Surrogate-model predictions.

Y2RhFe3 (space group P63/mmc) was studied in ML-r²SCAN, where its 11 component of the elastic stiffness tensor in Voigt notation equals 170 GPa.
Within ML-r²SCAN, Ge7IrO16 (space group Immm) is found to have a 11 component of the elastic stiffness tensor in Voigt notation of 505 GPa.
RbCr4S8 (space group P-3) was studied in ML-r²SCAN+U, where its 11 component of the elastic stiffness tensor in Voigt notation equals 82 GPa.
Sr6MgGe9MoPt5 (space group Pmmm) was studied in ML-r²SCAN, where its 11 component of the elastic stiffness tensor in Voigt notation equals 125 GPa.
YGa6Ge4 (space group P-6m2) was studied in ML-r²SCAN, where its 11 component of the elastic stiffness tensor in Voigt notation equals 98 GPa.
MnRhIn12 (space group Amm2) was studied in ML-r²SCAN, where its 11 component of the elastic stiffness tensor in Voigt notation equals 83 GPa.
Ba2PVO6 (space group P21/c) was studied in ML-r²SCAN+U, where its 11 component of the elastic stiffness tensor in Voigt notation equals 143 GPa.
LaIn2Sn2 (space group P21/m) was studied in ML-r²SCAN, where its 11 component of the elastic stiffness tensor in Voigt notation equals 70 GPa.
Within ML-r²SCAN, Gd3Y3Ga5Mo2 (space group P63/m) is found to have a 11 component of the elastic stiffness tensor in Voigt notation of 122 GPa.
BaWRe2N6 (space group Amm2) was studied in ML-r²SCAN, where its 11 component of the elastic stiffness tensor in Voigt notation equals 309 GPa.
BiMnInO6 (space group P-31c) was studied in ML-r²SCAN+U, where its 11 component of the elastic stiffness tensor in Voigt notation equals 300 GPa.
Ba2Mg12In5 (space group R-3m) was studied in ML-r²SCAN, where its 11 component of the elastic stiffness tensor in Voigt notation equals 73 GPa.
Within ML-r²SCAN, Y2SnAu (space group P21/m) is found to have a 11 component of the elastic stiffness tensor in Voigt notation of 127 GPa.
YSc3C2Te2 (space group P3m1) was studied in ML-r²SCAN, where its 11 component of the elastic stiffness tensor in Voigt notation equals 182 GPa.
ZnPb3 (space group R-3m) was studied in ML-r²SCAN, where its 11 component of the elastic stiffness tensor in Voigt notation equals 60 GPa.
Within ML-r²SCAN, Nb2SiS7 (space group Pa-3) is found to have a 11 component of the elastic stiffness tensor in Voigt notation of 84 GPa.